Please note that all values here are machine-learned estimates of the indicated method's results, not actual calculations or measurements. Some random noise has been added.

The attachment energy (one extra neutral interstitial joining a neutral cluster, positive if bound) obtained with surrogate HSE06 for interstitial Li bound to a dopant-vacancy complex of composition Sb3V in Si-I is about 1.2 eV.
For H on Ge's site next to Zn on Ge's site in zinc-blende SiGe (F-43m, an ordered alloy), the binding energy (positive if they attract) (between neutral defects) expected from surrogate HSE06 is about 1.0 eV.
The binding energy of the complex (isolated defects minus complex) for neutral defects obtained with surrogate HSE06 for substitutional copper neighboring interstitial nickel in diamond cubic Si (Fd-3m, #227) is 1.96 eV.
The predicted capture energy (drop in energy on adding one neutral interstitial to the neutral cluster) for the vanadium interstitial attached to a vacant site bordered by two P in substitutional positions in diamond cubic Si (#227), using surrogate HSE06, is about 2.8 eV.
When In on Ge's site next to Nb on Ge's site in zinc-blende SiGe (F-43m, an ordered alloy) is treated with surrogate HSE06, the binding energy Eb for neutral pair from neutral constituents (isolated defects minus complex) is about 1.3 eV.
Estimated binding energy (positive if they attract) (between neutral defects) for the Ta_Si-Cu_i associate in zinc-blende Si0.5Ge0.5 (ordered mixed crystal) (surrogate HSE06): 0.7 eV.
For a Ru_Ge-Y_Ge pair in diamond-cubic Ge, the surrogate HSE06 binding energy (positive if they attract) (between neutral defects) is 1.4 eV.
If surrogate HSE06 is used for the Mn–In complex (Mn_i–In_Ge) in zincblende Si0.5Ge0.5 (ordered alloy), the resulting binding energy of the complex (positive = bound) for neutral defects is about 1.4 eV.
For the association energy for neutral defects (positive if bound) of a Si vacancy paired with a substitutional Cr impurity at the Ge site in zinc-blende Si0.5Ge0.5 (F-43m, cubic, an ordered alloy), surrogate HSE06 yields 1.96 eV.
Q: What is the surrogate HSE06 E_bind (neutral pair from neutral constituents, > 0 is attractive) for C on Ge's site next to Ti on Ge's site in diamond-cubic Ge (Fd-3m)? A: 1.2 eV.
Q: What is the surrogate HSE06 incremental binding energy (separate cluster and interstitial minus the combined complex, all neutral) for the defect in diamond-cubic Ge (Fd3̄m) made by adding a single Ta interstitial to the dopant-decorated vacancy Bi4V? A: about 1.1 eV.
Method: surrogate HSE06; property: association energy for neutral defects (positive means attraction); structure: a substitutional Ba dopant adjacent to a substitutional vanadium dopant in Si; value: about 3.5 eV.
Estimated binding energy Eb (neutral pair from neutral constituents, positive if bound) for the Pt-Pd pair (Pt_i–Pd_i) in α-germanium (surrogate HSE06): 1.2 eV.
Within surrogate HSE06, the binding energy (positive if they attract) (between neutral defects) for a defect pair of a N substitutional on Ge and a N interstitial defect in zincblende Si0.5Ge0.5 (#216, alloy in an ordered configuration) comes to 2.61 eV.
